formula, method, remark, formation energy per atom [eV/atom]
"amorphous germanium-antimony-selenium-sulfur (3 at.% Ge, 28 at.% Sb, 41 at.% Se and 28 at.% S)", ML-r2SCAN+rVV10, a learned potential made the glass, -0.12
amorphous Hf25.1Al14.1O39.5N21.3, ML-r2SCAN+rVV10, a learned potential made the glass, -2.82
amorphous Si75W25 oxide, ML-r2SCAN+rVV10, a learned potential made the glass, -2.70
amorphous Co80Si11P9, ML-r²SCAN, a learned potential made the glass, -0.07
amorphous La34.8Y5.2O60, ML-r2SCAN+rVV10, a learned potential made the glass, -3.67
amorphous Zn15.9In12.6Sn7.7Zr4.5O59.3, ML-r2SCAN+rVV10, a learned potential made the glass, -1.95
amorphous Ta24.5Si3.6Ba1.8O70.1, ML-r2SCAN+rVV10, a learned potential made the glass, -3.05
amorphous Si18.8Mg11.2La8.5O61.5, ML-r2SCAN+rVV10, a learned potential made the glass, -3.20
amorphous SiN1.273 (2.757 g/cc), ML-r2SCAN+rVV10, a learned potential made the glass, -1.00
amorphous Ta18.3Hf17.6O30.8N33.4, ML-r2SCAN+rVV10, a learned potential made the glass, -2.35
amorphous Co77Fe13P10, ML-r²SCAN, a learned potential made the glass, -0.01
amorphous Hf16.8Al11.4La4.8Sc3.7O63.4, ML-r2SCAN+rVV10, a learned potential made the glass, -3.61